Values estimated by a neural network for possibly hypothetical materials (not first-principles results).

Within ML-r2SCAN+rVV10, monolayer antimonene on TaN(110) is found to have a work of separation without relaxation of 2.48 J/m².

Within ML-r2SCAN+rVV10, the monolayer ZrSe2/Sb(01-12) interface is found to have a work of separation without relaxation of 0.36 J/m².

the monolayer GaS/ZrSiTe interface was studied in ML-r2SCAN+rVV10, where its work of separation without relaxation equals 0.24 J/m².

the monolayer WSi2N4/1T-TaS2 interface was studied in ML-r2SCAN+rVV10, where its work of separation without relaxation equals 0.32 J/m².

Within ML-r2SCAN+rVV10, the monolayer α-In2Se3 (octahedral In down)/Bi(0001) interface is found to have a work of separation without relaxation of 0.35 J/m².

Within ML-r2SCAN+rVV10, the monolayer WSi2N4/IrO2(110) interface is found to have a work of separation without relaxation of 0.55 J/m².

monolayer PtTe2 on Cd(10-10) was studied in ML-r2SCAN+rVV10, where its work of separation without relaxation equals 0.52 J/m².

the monolayer WSi2N4/IrTe2 interface was studied in ML-r2SCAN+rVV10, where its work of separation without relaxation equals 0.29 J/m².

Within ML-r2SCAN+rVV10, monolayer MoSi2N4 on IrTe2 is found to have a work of separation without relaxation of 0.29 J/m².

Within ML-r2SCAN+rVV10, monolayer ZrS2 on Tl(0001) is found to have a work of separation without relaxation of 0.64 J/m².

Within ML-r2SCAN+rVV10, monolayer PtS2 on Td-MoTe2 is found to have a work of separation without relaxation of 0.29 J/m².

the monolayer HfSe2/PdTe2 interface was studied in ML-r2SCAN+rVV10, where its work of separation without relaxation equals 0.26 J/m².

the monolayer ZrS2/CoSi2(111) interface was studied in ML-r2SCAN+rVV10, where its work of separation without relaxation equals 0.63 J/m².

the monolayer WSi2N4/TaN(100) interface was studied in ML-r2SCAN+rVV10, where its work of separation without relaxation equals 0.76 J/m².

the monolayer arsenene/NiAl(110) interface was studied in ML-r2SCAN+rVV10, where its work of separation without relaxation equals 1.11 J/m².

Within ML-r2SCAN+rVV10, the monolayer TiS3/NiAl(110) interface is found to have a work of separation without relaxation of 1.10 J/m².

Within ML-r2SCAN+rVV10, monolayer TiS3 on Au(110) is found to have a work of separation without relaxation of 0.79 J/m².

the monolayer HfS2/Ta(110) interface was studied in ML-r2SCAN+rVV10, where its work of separation without relaxation equals 2.54 J/m².

monolayer MoSSe (Se side down) on Ir(100) was studied in ML-r2SCAN+rVV10, where its work of separation without relaxation equals 1.59 J/m².

the monolayer arsenene/Pb(100) interface was studied in ML-r2SCAN+rVV10, where its work of separation without relaxation equals 0.35 J/m².

Within ML-r2SCAN+rVV10, the monolayer Bi2Te3/In(001) interface is found to have a work of separation without relaxation of 0.42 J/m².

Within ML-r2SCAN+rVV10, monolayer antimonene on Bi(01-12) is found to have a work of separation without relaxation of 0.34 J/m².

Within ML-r2SCAN+rVV10, the monolayer ZrS3/TaS2 interface is found to have a work of separation without relaxation of 0.28 J/m².

monolayer Sb2Te3 on Zn(0001) was studied in ML-r2SCAN+rVV10, where its work of separation without relaxation equals 0.49 J/m².